Pd9VNb2 (P4/mmm) / ML-r2SCAN meta-GGA / electrical resistivity at 300 K 37.7 μΩ cm
Al4Nb11 (P2/m) / ML-PBEsol + spin-orbit coupling / electrical resistivity at 300 K 103 μΩ cm
AuPdCa4 (C2/c) / ML-PBEsol + spin-orbit coupling / electrical resistivity at 300 K 28.7 μΩ cm
Bi5YLa3Ca (Cmmm) / ML-r2SCAN meta-GGA / electrical resistivity at 300 K 43.7 μΩ cm
Rh2LaGe2 (I4/mmm) / ML-r2SCAN meta-GGA / electrical resistivity at 300 K 25.1 μΩ cm
AuAgDy (P-62m) / ML-r2SCAN meta-GGA / electrical resistivity at 300 K 34.0 μΩ cm
AlMo3O2 (P6_3/mmc) / ML-r2SCAN meta-GGA / electrical resistivity at 300 K 43.8 μΩ cm
Sc5ZrCo6 (Cmmm) / ML-r2SCAN meta-GGA / electrical resistivity at 300 K 8.6 μΩ cm
Mo6Nb5Hf (P-3m1) / ML-r2SCAN meta-GGA / electrical resistivity at 300 K 8.9 μΩ cm
InNb3S6 (P63/mcm) / ML-PBEsol + spin-orbit coupling / electrical resistivity at 300 K 75 μΩ cm
Zn6Ga2Fe3Pd (P4mm) / ML-r2SCAN meta-GGA / electrical resistivity at 300 K 22.3 μΩ cm
Co8SrGe14B (P6_422) / ML-r2SCAN meta-GGA / electrical resistivity at 300 K 72 μΩ cm